Surrogate-model predictions

ML-estimated HSE06 predicts that the 1NN complex of one B atom in place of a host W atom with Mo on the W sublattice in bulk 2H-WS2 has a stabilization energy of the pair in B_W(-3) + Mo_W(0) → B_W–Mo_W(-3) of -0.18 eV.

ML-estimated HSE06 gives a copper interstitial paired with a potassium atom at an interstitial site in quartz (SiO2) (space group P3221) a pair binding energy at total charge +2 of -0.91 eV.

ML-predicted HSE06 gives interstitial Cu with the Ca-on-Si substitution as its nearest neighbour in SiGe, ordered as zinc blende (the real alloy is random) a binding energy for all-neutral constituents of 1.55 eV.

ML-predicted HSE06 predicts that N substituting for O next to substitutional S on the O site in wurtzite ZnO has a binding energy evaluated at the valence band's top of 0.54 eV.

surrogate HSE06 predicts that the 1NN complex of substitutional Zn on the C site with an empty C lattice site in diamond (C) has a binding energy of the neutral pair of 7.87 eV.

ML-predicted HSE06 predicts that substitutional Ni on the Si sublattice paired with substitutional Ti on the Si sublattice in 4H-SiC has an energy released by the reaction Ni_Si(+1) + Ti_Si(0) → Ni_Si–Ti_Si(+1) of 0.06 eV.

ML-estimated HSE06 gives a nearest-neighbor pair of an extra, interstitial chlorine atom and zirconium replacing a gallium atom in wurtzite GaN (space group P63mc) a pair binding energy for a Fermi level at the valence band's top of -0.09 eV.

ML-estimated HSE06 gives the C_B-Sn_B complex in h-BN a binding energy (positive if they attract) (between neutral defects) of 2.01 eV.

ML-estimated HSE06 gives Fe on Hf's site next to Ta on Hf's site in ferroelectric orthorhombic HfO2 a binding energy (positive if they attract) (Fe_Hf(-2) + Ta_Hf(-1) → Fe_Hf–Ta_Hf(-3)) of -0.13 eV.

surrogate r2SCAN gives W interstitial in charge state 0 in Si (space group Fd-3m) (diamond-cubic) a migration barrier of 1.74 eV.

estimated r2SCAN predicts that the +2 state of diffusing Ag interstitials in hafnon, HfSiO4 has a migration barrier of 0.29 eV.

estimated HSE06 gives the 1NN complex of an extra O atom between lattice sites with C occupying one O site in sapphire (Al2O3) (remark: shallow levels aren't counted) a transition level above valence band (+2/+1) of 3.01 eV.

ML-HSE06 gives the Zn_Ti substitutional defect next to Si at a site normally held by O in anatase TiO2 a binding energy for Si_O(+6) + Zn_Ti(-1) → Si_O–Zn_Ti(+5) of 2.26 eV.

surrogate HSE06 gives Na in place of one In atom paired with Si at a Ga site in crystalline InGaZnO4, with Ga and Zn ordered in rows a binding energy for all-neutral constituents of 2.99 eV.

estimated HSE06 predicts that interstitial Fe next to interstitial H in zinc-blende GaP has a binding energy (attraction positive) for Fe_i(+1) + H_i(-1) → Fe_i–H_i(0) of 1.19 eV.

surrogate HSE06 predicts that Ta in place of one W atom paired with a Ti_W substitution in bulk 2H-WSe2 has a binding energy of the neutral pair of 0.09 eV.

surrogate HSE06 predicts that the first-neighbour pair formed by the Cl-on-N substitution and C at a site normally held by N in wurtzite AlN (remark: shallow levels aren't counted) has a thermodynamic charge transition level (+1/-1) from the valence band of 5.23 eV.

ML-predicted HSE06 gives one Mg atom in place of a host Ti atom adjacent to C on the Sr sublattice in tetragonal SrTiO3 a binding energy, neutral complex from neutral partners of 3.86 eV.

ML-estimated HSE06 predicts that a nearest-neighbor pair of a lithium atom at an interstitial site and interstitial carbon in alpha-quartz GeO2 (space group P3121) (remark: shallow levels aren't counted) has a depth of the +1/0 level below the CBM of 1.48 eV.

estimated HSE06 predicts that S substituting for O immediately neighbouring the H interstitial in A-type La2O3 has a stabilization energy of the pair in S_O(+6) + H_i(+1) → S_O–H_i(+7) of -0.58 eV.

estimated HSE06 gives Zn on the Si sublattice adjacent to O at an interstitial site in beta-Si3N4 (space group P63/m) an equilibrium binding energy at mid-gap of -0.47 eV.

ML-HSE06 predicts that a nearest-neighbor pair of a chlorine atom at an interstitial site and a N_O substitution in β-Ga2O3 (space group C2/m) has a binding energy with pair and constituents neutral of 1.69 eV.

estimated HSE06 gives one Li atom in place of a host In atom directly beside the Sr-on-In substitution in bixbyite In2O3 (remark: shallow levels aren't counted) a ε(0/-1) above the valence band maximum of 1.26 eV.

surrogate HSE06 predicts that Li on B's site next to O on As's site in cubic BAs (space group F-43m) has a charge-conserving binding energy for Li_B(0) + O_As(+1) → Li_B–O_As(+1) of 2.28 eV.

estimated r2SCAN gives Ga_Rh with a neighbouring V_Rh in Rh (fcc) a hopping barrier for long-range diffusion of 1.69 eV.

ML-predicted HSE06 predicts that Pd(i) in the +1 charge state in InGaAs2 (space group P-4m2) (ordered zinc-blende) has a diffusion barrier of 0.24 eV.

surrogate r2SCAN gives Ta-site O with an adjacent Ta vacancy in bcc Ta a long-range migration barrier of 0.98 eV.

surrogate HSE06 gives the Ca_Si-Na_Si complex in orthorhombic Si2N2O (remark: shallow levels aren't counted) a thermodynamic -1/-2 level above the valence band of 2.77 eV.

estimated HSE06 gives P on the Zr sublattice with a single O interstitial as its nearest neighbour in monoclinic ZrO2 an energy lowering upon pairing, P_Zr(+1) + O_i(+2) → P_Zr–O_i(+3) of 0.4 eV.

estimated HSE06 gives substitutional P on the O sublattice next to S on the O site in rhombohedral LaAlO3 a binding energy with pair and constituents neutral of 0.49 eV.

ML-predicted HSE06 gives a nearest-neighbor pair of Y on the Ca site and a Si atom occupying a Ca site in fluorite CaF2 a binding energy for E_F pinned at mid-gap of -0.28 eV.

estimated HSE06 predicts that Sr at a Mg site beside In on the Mg site in B1 MgO (remark: shallow levels aren't counted) has a location of ε(+1/0) above the valence band edge of 6.03 eV.